Ag(111)/1L MoTe2 contact | ML-r2SCAN+rVV10 | unrelaxed work of adhesion: 0.8 J/m2
monolayer phosphorene on Sb(01-12) | ML-r2SCAN+rVV10 | unrelaxed work of adhesion: 0.4 J/m2